Values estimated by a neural network

Within ML-r2SCAN+rVV10 with HSE06 band edges, P41212 SiO2(100) on Cc Cu2GeSe3(010) is found to have a valence band lineup (SiO₂ measured from Cu₂GeSe₃) of -3.71 eV.
a Fm3̄m Mg₂Si(110)/Pm3̄m KMgF₃(100) heterostructure was studied in ML-r2SCAN+rVV10 with HSE06 band edges, where its valence band lineup (Mg₂Si measured from KMgF₃) equals 6.64 eV.
P42/nmc ZrO2(100) on Pna21 CdP2(100) was studied in ML-r2SCAN+rVV10 with HSE06 band edges, where its valence band lineup (ZrO₂ measured from CdP₂) equals -2.87 eV.
Fm-3m BaF2(110) on F-43m SiGe(110) was studied in ML-r2SCAN+rVV10 with HSE06 band edges, where its valence band lineup (BaF₂ measured from SiGe) equals -5.69 eV.
Within ML-r2SCAN+rVV10 with HSE06 band edges, a Fm3̄m AgCl(100)/P4₃2₁2 ZnP₂(001) heterostructure is found to have a valence band lineup (AgCl measured from ZnP₂) of -0.71 eV.
a P3̄m1 BaMg₂P₂(0001)/P2₁/c Ba₃P₁₄(011) heterostructure was studied in ML-r2SCAN+rVV10 with HSE06 band edges, where its valence band lineup (BaMg₂P₂ measured from Ba₃P₁₄) equals 1.06 eV.
an Ia3̄ Gd₂O₃(110)/Cmc2₁ Ca₃Ti₂O₇(100) heterostructure, coincidence cell 2 was studied in ML-r2SCAN+rVV10 with HSE06 band edges (remark: 4f levels left out), where its valence band lineup (Gd₂O₃ measured from Ca₃Ti₂O₇) equals -0.17 eV.
Within ML-r2SCAN+rVV10 with HSE06 band edges, Fm-3m Mg2Ge(110) on P-3c1 Mg4Nb2O9(0001) is found to have a valence band lineup (Mg₂Ge measured from Mg₄Nb₂O₉) of 4.53 eV.